## tetragonal SrHg2In2 [#139]
ML-r2SCAN results
ε_2^inter(5 eV): 3.25

## tetragonal Lu2Zn2In [#136]
ML-r2SCAN results
ε_2^inter(5 eV): 6.81

## Cu5Np4S [Immm]
ML-r2SCAN+rVV10 results
ε_2^inter(5 eV): 7.68

## trigonal FeRh4Cu3 [#147]
ML-r2SCAN results
ε_2^inter(5 eV): 5.55

## monoclinic ScTa2Pd2Pt [#8]
ML-r2SCAN results
ε_2^inter(5 eV): 12.3

## orthorhombic B5(CN2)3 [#38]
ML-r2SCAN results
ε_2^inter(5 eV): 1.95

## NiRh2Al4 [R-3m]
ML-r2SCAN results
ε_2^inter(5 eV): 7.05

## Y8InS4 [I4/m]
ML-r2SCAN+rVV10 results
ε_2^inter(5 eV): 5.20

## NiCo5S8 [F-43m]
ML-r2SCAN results
ε_2^inter(5 eV): 4.47

## tetragonal Si5SnSb2 [#140]
ML-r2SCAN results
ε_2^inter(5 eV): 10.9

## trigonal HfPtP2 [#164]
ML-r2SCAN results
ε_2^inter(5 eV): 10.5

## tetragonal Sr4Rh2Pd [#122]
ML-r2SCAN results
ε_2^inter(5 eV): 3.22

## trigonal Li9Mg3Ga12Cu9Ag4 [#156]
ML-r2SCAN results
ε_2^inter(5 eV): 4.74

## SrPt2Ga [R-3m]
ML-r2SCAN results
ε_2^inter(5 eV): 4.54

## orthorhombic Ba2Pd3Si5 [#72]
ML-r2SCAN results
ε_2^inter(5 eV): 7.39

## monoclinic Sc4Ni5Ag3Ge6 [#4]
ML-r2SCAN results
ε_2^inter(5 eV): 8.9

## monoclinic CuZnTi4N3 [#8]
ML-r2SCAN results
ε_2^inter(5 eV): 8.8

## rhombohedral La2IrSi [#160]
ML-r2SCAN+rVV10 results
ε_2^inter(5 eV): 7.31

## monoclinic Au5Si2Te7 [#5]
ML-r2SCAN results
ε_2^inter(5 eV): 8.45

## hexagonal Ta5Ge3N [#193]
ML-r2SCAN results
ε_2^inter(5 eV): 12.0

## HfTi2Mn9 [C2/m]
ML-r2SCAN results
ε_2^inter(5 eV): 9.1

## tetragonal CaAsS [#129]
ML-r2SCAN results
ε_2^inter(5 eV): 7.24

## Zr4MoW3C8 [P-6]
ML-r2SCAN results
ε_2^inter(5 eV): 12.4

## tetragonal Nb4V4Si2Pt [#136]
ML-r2SCAN results
ε_2^inter(5 eV): 10.6